Properties predicted by machine learning for materials that may not exist (not calculations)

| compound | space group | method | result |
|---|---|---|---|
| ordered AgGa0.5Al0.5O2 | P21/m | ML-GW (G0W0@r2SCAN) | predicted electronic band gap 2.51 eV |
| Y4CoInGe4 | C2/m | ML-DFT-r2SCAN | compression modulus 85 GPa |